# Properties predicted by machine learning for real and hypothetical materials (not first-principles results)

NiZnSi2O6 in Pbca was studied in ML-hybrid DFT (HSE06), where its estimated band gap equals 5.29 eV.
Within ML-hybrid DFT (HSE06), LiBeGa3Si33C36 in Cm is found to have an estimated band gap of 2.92 eV.
Within ML-hybrid DFT (HSE06), Na3TaSe2Te2 in P21/m is found to have an estimated band gap of 2.25 eV.
Within ML-hybrid DFT (HSE06), KRbNaLaCl6 in Cmc21 is found to have an estimated band gap of 6.35 eV.
Within ML-hybrid DFT (HSE06), Na4GeTe2Pt4O18 in P-31m is found to have an estimated band gap of 3.97 eV.
La2Sn2O5 in Ima2 was studied in ML-G0W0 with spin-orbit coupling, where its estimated band gap equals 2.49 eV.
RbK2PS4 in P-421c was studied in ML-hybrid DFT (HSE06), where its estimated band gap equals 3.64 eV.
FeGeAsO6 in P312 was studied in ML-hybrid DFT (HSE06), where its estimated band gap equals 3.57 eV.
Within ML-DD-r2SCANH with spin-orbit coupling, LaSi2H8N4F7 in Pm is found to have an estimated band gap of 9.35 eV.
Li2InNb2N5 in P3m1 was studied in ML-hybrid DFT (HSE06), where its estimated band gap equals 1.49 eV.
Within ML-hybrid DFT (HSE06), Ba(SH)I in P63mc is found to have an estimated band gap of 4.76 eV.
Zn3Al2GaAs3Te3 in Pmm2 was studied in ML-hybrid DFT (HSE06), where its estimated band gap equals 1.73 eV.
Ce3Pa2Ag5H10I40 in R3 was studied in ML-hybrid DFT (HSE06), where its estimated band gap equals 1.39 eV.
Within ML-hybrid DFT (HSE06), Y3Zr2SbAs2 in P4/mmm is found to have an estimated band gap of 0.00 eV.
Within ML-hybrid DFT (HSE06), Ni13Rh2 in P-1 is found to have an estimated band gap of 0.00 eV.
Within ML-hybrid DFT (HSE06), C6H6CdN4O4 in P-1 is found to have an estimated band gap of 4.25 eV.
Cs2BeSiS4 in Fddd was studied in ML-GW (G0W0@r2SCAN), where its estimated band gap equals 5.59 eV.
RbK2Cu3P2 in R-3m was studied in ML-hybrid DFT (HSE06), where its estimated band gap equals 1.94 eV.
HfTeO5 in C2/c was studied in ML-DD-r2SCANH with spin-orbit coupling, where its estimated band gap equals 5.02 eV.
MgGa2N2 in R3m was studied in ML-evGW0, where its estimated band gap equals 2.43 eV.
Within ML-hybrid DFT (HSE06), Ru3Bi4 in Cmcm is found to have an estimated band gap of 0.00 eV.
Within ML-hybrid DFT (HSE06), Y5BTe4 in I4 is found to have an estimated band gap of 0.00 eV.
Ca3NiN in Pnma was studied in ML-hybrid DFT (HSE06), where its estimated band gap equals 0.00 eV.
Within ML-hybrid DFT (HSE06), Sr2PoO5(OH) in P1 is found to have an estimated band gap of 1.75 eV.